Surrogate-model predictions

surrogate r²SCAN run on α-quartz germanium oxide, nitrogen hopping between interstitial positions, triply negative finished: migration barrier = 1.56 eV
ML-predicted r²SCAN run on ZrO2 (P42/nmc), Se migration by the vacancy mechanism, tetragonal, on O's site, paired with a vacancy of O, charge +2 finished: migration barrier = 2 eV
ML-estimated r²SCAN run on SiC (P63mc), Ni migration by the interstitial mechanism, 4H, charge +2 finished: migration barrier = 2.38 eV
estimated HSE06 run on anatase titanium(IV) oxide, Vac_O-mediated Te_O diffusion, doubly positive finished: migration barrier = 2.43 eV
surrogate r²SCAN run on wurtzite beryllium monoxide, bromine hopping between interstitial positions, triply positive finished: migration barrier = 2.51 eV